# Machine-learning estimates for possibly hypothetical materials

ML-r2SCAN+rVV10 predicts that fcc Co(100) on top of KI(100) (remark: this method failed a lab check) has a work of interfacial separation of 0.52 J m-2. ML-r2SCAN+D3 predicts that a-As₃₄Ge₂₆Te₂₂Si₁₃Se₅ (remark: a learned potential made the glass) has a predicted gap without tail states of 1.19 eV. ML-r2SCAN+rVV10 gives LiI(100) on top of NbBO₄(110) (remark: this method failed a lab check) a work of interfacial separation of 0.40 J m-2. ML-r2SCAN+rVV10 with HSE06 band edges gives a film of Ta₂N(10-10) on BaAl₂Te₄(100) (remark: this method failed a lab check) a ΦBn of 0.46 eV. ML-r2SCAN meta-GGA gives a single lanthanum impurity atom in gold (Au) an E_sol relative to the pure solute element of -2.16 eV. ML-r2SCAN+D3 predicts that a-Se₃₉As₃₂Sb₁₅Ga₁₄ (remark: a learned potential made the glass) has an energy of formation per atom of -0.18 eV per atom. ML-r2SCAN+rVV10 with HSE06 band edges predicts that Pnma P2O5(100) on Pbca ZnAs(100) has a hole barrier from the film into the substrate of -6.07 eV. ML-r2SCAN meta-GGA predicts that orthorhombic NaBTe₂ (space group No. 33) has an ε∞ of 6.39. ML-r2SCAN meta-GGA gives cubic Tl₂Pt₂O₇ (space group No. 227) a formation energy from the elements of -0.83 eV per atom. ML-r2SCAN meta-GGA gives the (113) surface plane of tetragonal HfTiCo₂Rh₄ (space group No. 123) a work function φ of 4.40 eV. ML-r2SCANh predicts that orthorhombic NiPbZr₂O₆ (space group No. 26) has an ε∞ of 5.15. ML-HSE06 hybrid DFT predicts that monoclinic FrSbO₂ (space group No. 9) has a predicted band gap Eg of 3.67 eV. ML-HSE06 with spin–orbit coupling predicts that In0.25Al0.6875Ga0.0625As/Al0.375Ga0.625As on AlAs(001) (remark: this method failed a lab check) has an electron barrier from the first layer into the second layer of 0.06 eV. ML-r2SCAN+rVV10 predicts that SiC₂N₄(100) on top of HfS₂(0001) (remark: this method failed a lab check) has a work of interfacial separation of 0.29 J m-2. ML-r2SCAN meta-GGA predicts that V6RhAs (space group Pm-3) has a Drude plasma frequency of 2.77 eV. an ML model of the study of adsorption in HSE06+D4 (starting from r2SCAN's structures) predicts that the (0001) surface plane of hexagonal Y₂Sb₃Si (space group No. 194) has an adsorption energy E_ads of OH calculated using HSE06 with the D4 dispersion correction of -0.84 eV. ML-r2SCAN meta-GGA predicts that tetragonal CrPd₂Pt₃ (space group No. 115) has a ρ(300 K) of 26.9 μΩ·cm. ML-r2SCAN and PBEsol+U predicts that orthorhombic MgScCrO₄ (space group No. 44) has a static dielectric constant κ of 11.4. ML-r2SCAN with HSE06 band edges predicts that a TiRu/Si(001) stack (remark: this method failed a lab check) has a ΦBn of 0.39 eV. ML-r2SCAN+D3 predicts that a-Se₄₄Ga₂₈S₁₈Si₁₀ (remark: a learned potential made the glass) has a predicted gap without tail states of 2.16 eV. ML-r2SCAN meta-GGA predicts that rhombohedral Sn₆VO₁₂ (space group No. 148) has a compression modulus of 172 GPa. ML-r2SCAN meta-GGA predicts that tetragonal BiLa₃S₄ (space group No. 121) (remark: without LO-TO splitting) has a highest Γ-point phonon frequency of 258 cm⁻¹. ML-r2SCAN+rVV10 predicts that GaS monolayer supported on Al(111) has an unrelaxed work of separation W_sep of 0.30 J m-2. ML-r2SCAN meta-GGA predicts that hexagonal CaLaY₂Fe (space group No. 187) has a Drude plasma frequency of 1.84 eV.